Machine-learning estimates, not calculations

Formula	Space group	System	Theory	Remark	Result
monoclinic HfO2	-	nearest-neighbor pair of a nitrogen interstitial and sodium on the hafnium site	ML-HSE06	shallow levels aren't counted	transition level above valence band (0/-1) 1.87 eV
HfSiO4	I41/amd	complex of a single Si interstitial and the Cu_Si substitutional defect at nearest-neighbour separation	estimated HSE06	shallow levels aren't counted	+3/+2 thermodynamic level (from VBM) 1.69 eV
rock-salt MgO	-	Mn occupying one Mg site next to one H atom in an interstitial position	ML-predicted HSE06	shallow levels aren't counted	energy of the +2/+1 transition above the valence band top 1.8 eV
θ-Al2O3	-	Zr at an Al site beside K at an Al site	estimated HSE06	shallow levels aren't counted	-2/-3 level, VBM-referenced 6.52 eV
zinc-blende GaP	-	nearest-neighbour configuration of the Be-on-Ga substitution and a single Cl interstitial	ML-HSE06	shallow levels aren't counted	ε(0/-1) − E_V 1.59 eV
4H-SiC	-	nearest-neighbor pair of a C interstitial and Li replacing a C atom	ML-predicted HSE06	shallow levels aren't counted	energy of the +1/0 transition above the valence band top 1.7 eV
β-Ga2O3	C2/m	Fe interstitial as a nearest neighbour of C substituting for O	ML-estimated HSE06	shallow levels aren't counted	transition level for +4/+2 relative to the VBM 1.71 eV
wurtzite GaN	-	extra, interstitial Be atom next to interstitial Ga	estimated HSE06	shallow levels aren't counted	ε(+5/+3) referenced to the valence band edge 1.27 eV
hexagonal La2O3	-	interstitial C next to interstitial N	ML-estimated HSE06	shallow levels aren't counted	ε(+6/+5) − E_V 1.11 eV
zinc-blende GaSb	F-43m	Zr on Ga's site next to a vacancy of Ga	ML-HSE06	shallow levels aren't counted	ε(-1/-2) above the valence band maximum 0.2 eV
rutile GeO2	-	Zn-on-Ge substitution directly beside substitutional N on the O site	estimated HSE06	shallow levels aren't counted	thermodynamic charge transition level (+2/+1) from the valence band 1.16 eV
alpha-quartz SiO2	P3221	nearest-neighbor pair of a Na_i interstitial and substitutional fluorine on the oxygen sublattice	ML-estimated HSE06	shallow levels aren't counted	+2/0 thermodynamic level (from VBM) 3.79 eV
SiGe, ordered as zinc blende (the real alloy is random)	-	complex of P at a site normally held by Ge and H at a site normally held by Ge at nearest-neighbour separation	ML-estimated HSE06	shallow levels aren't counted	E(0/-1) − E_VBM 1.1 eV
ZB InP	-	nearest-neighbor pair of Li replacing an In atom and B on the In site	ML-estimated HSE06	shallow levels aren't counted	transition level above valence band (0/-1) 0.21 eV
tungstenite (WS2)	P63/mmc	first-neighbour pair formed by Cr at an interstitial site and W at an interstitial site	estimated HSE06	shallow levels aren't counted	E(+1/0) − E_VBM 0.62 eV
rutile SnO2	P42/mnm	Ge substituting for Sn paired with one Ga atom in place of a host Sn atom at nearest-neighbour distance	surrogate HSE06	shallow levels aren't counted	transition level for +1/0 relative to the VBM 0.37 eV